Properties predicted by machine learning (not calculations)

ML-RPBE run on NiSn2 in I4/mcm, (101) surface finished: adsorption energy of atomic hydrogen at the GGA-RPBE level = 0.16 eV
ML-r²SCAN run on Sc4GeCSb in Cmcm, (001) surface plane finished: E_ads of COOH (r2SCAN) = -2.32 eV